Estimates from a network trained on simulations for possibly hypothetical materials (not simulated directly)

| Formula | Theory | Density (d) [g cm⁻³] |
|---|---|---|
| amorphous Ga14Si7S50Se29 | an ML model of a learned potential | 2.98 |
| amorphous Ge25Sb13S62 | an ML model of a learned potential | 3.16 |
| amorphous Ta₂O₅-SiO₂-Al₂O₃ (molar ratio 40.3:56.1:3.6) | an ML model of a learned potential | 4.80 |
| amorphous Mg47Al33Si20 oxide | an ML model of a learned potential | 2.78 |
| amorphous SiO₂-SrO-Ta₂O₅ (molar ratio 54.4:34.4:11.1) | an ML model of a learned potential | 4.22 |
| amorphous Si₀.₆₈Ta₀.₂₆Ga₀.₀₆O₁.₀₅N₀.₇ | an ML model of a learned potential | 4.28 |
| amorphous Si₀.₆₄Al₀.₃₆O₁.₅₆N₀.₁₇ | an ML model of a learned potential | 2.49 |
| amorphous Si69Al24Ti7 oxynitride with 33% N | an ML model of a learned potential | 2.71 |
| amorphous Te₆₁S₂₄As₁₅ | an ML model of a learned potential | 5.01 |
| amorphous TiO₂-SiO₂-La₂O₃ (molar ratio 52.3:45.1:2.6) | an ML model of a learned potential | 3.29 |
| amorphous La56Si44 oxynitride with 33% N | an ML model of a learned potential | 5.07 |
| amorphous Ge₃₅Si₂₆Te₂₅Se₁₄ | an ML model of a learned potential | 4.44 |
| amorphous Se₃₅Te₃₃Sb₃₂ | an ML model of a learned potential | 5.58 |
| amorphous Al48Si36Ti16 oxide | an ML model of a learned potential | 2.70 |
| amorphous Se₅₈Ga₂₄As₁₈ | an ML model of a learned potential | 4.49 |
| amorphous Te₈₆Ge₁₁Si₃ | an ML model of a learned potential | 5.45 |
| amorphous Si₀.₇₄Sc₀.₂₆O₁.₅₈N₀.₁₉ | an ML model of a learned potential | 2.63 |
| amorphous Sc₂O₃-La₂O₃-Al₂O₃ (molar ratio 65:22:13) | an ML model of a learned potential | 4.43 |
| amorphous Ge₃₄S₃₃Te₁₇Ga₁₆ | an ML model of a learned potential | 4.28 |
| amorphous S₃₃As₃₂Ge₂₁Te₁₄ | an ML model of a learned potential | 3.92 |
| amorphous Se₅₁Ge₃₈Ga₁₁ | an ML model of a learned potential | 4.70 |
| amorphous SiO₂-Al₂O₃-TiO₂ (molar ratio 69:14.9:16.1) | an ML model of a learned potential | 2.41 |
| amorphous Si20As37Te25Se18 | an ML model of a learned potential | 4.16 |
| amorphous S₅₁As₄₉ | an ML model of a learned potential | 3.21 |